Approximate values from a learned model for known or invented materials (not calculations):

With ML-DFT-r2SCAN, we obtain for Fe₀.₇₄Si₀.₀₄P₀.₂₂ glass (remark: a learned potential made the glass) a mean coordination of 12. With ML-r²SCAN+rVV10, we obtain for Sc₀.₆₂Ag₀.₃₈ glass (remark: a learned potential made the glass) a mean coordination of 12. Calculations on amorphous Si₀.₆₅C₀.₁₇O₀.₀₇H₀.₁₁ (ρ = 2.474 g/cm³) with ML-r²SCAN+rVV10 (remark: a learned potential made the glass; the potential biases the coordination) yield a mean coordination of 4. With ML-DFT-r2SCAN, we obtain for amorphous Ga₀.₂₃Fe₀.₁₇Si₀.₅B₀.₁ (remark: a learned potential made the glass) a mean coordination of 8. Calculations on amorphous Si-N-H (35 at.% N and 10 at.% H, balance Si, ρ = 1.526 g/cm³) with ML-r²SCAN+rVV10 (remark: a learned potential made the glass; the potential biases the coordination) yield a mean coordination of 4. With ML-r²SCAN+rVV10, we obtain for amorphous Si–B–N (51 at.% Si, 26 at.% B and 23 at.% N, ρ = 2.253 g/cm³) (remark: a learned potential made the glass; the potential biases the coordination) a mean coordination of 4. With ML-r²SCAN+rVV10, we obtain for amorphous Ge₀.₃₇Sb₀.₂₆Te₀.₃₁Se₀.₀₆ (remark: a learned potential made the glass) a mean coordination of 3. Calculations on amorphous Zr42H51Ta7 at 2.242 g/cm³ with ML-r²SCAN+rVV10 (remark: a learned potential made the glass; the potential biases the coordination) yield a mean coordination of 8. Calculations on amorphous Hf43Al49Ni8 with ML-DFT-r2SCAN (remark: a learned potential made the glass) yield a mean coordination of 12. Calculations on amorphous Cu₀.₆₇Ge₀.₁₁O₀.₀₄H₀.₁₈ (ρ = 2.177 g/cm³) with ML-r²SCAN+rVV10 (remark: a learned potential made the glass; the potential biases the coordination) yield a mean coordination of 7. Calculations on amorphous Sc19Sb43Te38 with ML-r²SCAN+rVV10 (remark: a learned potential made the glass) yield a mean coordination of 4. Calculations on amorphous Ni₀.₅₆Mo₀.₁₁C₀.₀₆H₀.₂₇ (ρ = 2.224 g/cm³) with ML-r²SCAN+rVV10 (remark: a learned potential made the glass; the potential biases the coordination) yield a mean coordination of 8.